According to ML-r2SCAN, quasi-harmonic to first order, Al16Mg3O30Zn3 in R3m has an α_V/3 at room temperature (r2SCAN) of 5.3 ppm/°C. At the ML-r2SCAN, quasi-harmonic to first order level, Ti4W8Zn3 in I4/mmm shows an α_V/3 at room temperature (r2SCAN) of 6.6 ppm/°C. At the ML-r2SCAN, quasi-harmonic to first order level, Sr3Rh7B2 in R-3m shows an α_V/3 at room temperature (r2SCAN) of 10.7 ppm/°C. According to ML-r2SCAN+rVV10, Bi2Cs5 in P4/nbm has a direction-averaged coefficient of linear thermal expansion (CLTE) at room temperature of 30.8 ppm/°C. At the ML-r2SCAN, quasi-harmonic to first order level, K3O12U4 in P3m1 shows an α_V/3 at room temperature (r2SCAN) of 7.8 ppm/°C. According to ML-r2SCAN, quasi-harmonic to first order, Ge8Pt4Ra3Rb4Ru6 in Fddd has an α_V/3 at room temperature (r2SCAN) of 14.1 ppm/°C. At the ML-r2SCAN level, Co3Ge5La2 in Ibam shows a direction-averaged coefficient of linear thermal expansion (CLTE) at room temperature of 12.8 ppm/°C. According to ML-r2SCAN, quasi-harmonic to first order, GeZn3 in I4/mmm has an α_V/3 at room temperature (r2SCAN) of 26.8 ppm/°C. According to ML-r2SCAN, Ni2SiTi in Pnma has a direction-averaged coefficient of linear thermal expansion (CLTE) at room temperature of 9.6 ppm/°C. According to ML-r2SCAN, quasi-harmonic to first order, GaO4Ru in P2_1/c has an α_V/3 at room temperature (r2SCAN) of 5.2 ppm/°C. According to ML-r2SCAN, CoGa8O32Sc8Zn7 in P-1 has a direction-averaged coefficient of linear thermal expansion (CLTE) at room temperature of 6.2 ppm/°C. According to ML-r2SCAN, quasi-harmonic to first order, Al4Sb2Se9 in P4_2/n has an α_V/3 at room temperature (r2SCAN) of 14.0 ppm/°C.